CsCuO(100)/Sr4P2O(001); ML-r2SCAN+rVV10; d_min (film–substrate) 2.3 angstrom
Im-3m Na(100) on Pnma SrCaSn(001); ML-r2SCAN+rVV10; d_min (film–substrate) 3.2 angstrom
C2/m TaAs2(10-1) on Pnnm OsP2(010); ML-r2SCAN+rVV10; d_min (film–substrate) 2.3 angstrom
Ag3Sn(001)/PbSe(111); ML-r2SCAN+rVV10; d_min (film–substrate) 2.8 angstrom
ThNi2(10-10)/hexagonal Si3N4(10-10), fit 2; ML-r2SCAN+rVV10; d_min (film–substrate) 1.9 angstrom
Pm-3m FeCo(110) on R-3c Al6Ge5(10-11); ML-r2SCAN+rVV10; d_min (film–substrate) 2.4 angstrom
YF3(010)/MgF2(100); ML-r2SCAN+rVV10; d_min (film–substrate) 2.0 angstrom
LuNbO4(010)/As2Te3(001); ML-r2SCAN+rVV10; d_min (film–substrate) 2.8 angstrom